Surrogate-model predictions

Formula, Case, Theory, Result
corundum (Al₂O₃), Re-vacancy pair (Re_Al–V_O), ML-estimated DFT-HSE06, association energy (positive means attraction) for Fermi energy at the conduction band edge 2.33 eV
baddeleyite-type HfO₂, S-C pair (S_O–Cᵢ), surrogate DFT-HSE06, association energy (positive means attraction) for (S_O-Cᵢ)⁺⁸ formed from S_O⁺⁴ + Cᵢ⁺⁴ -2.36 eV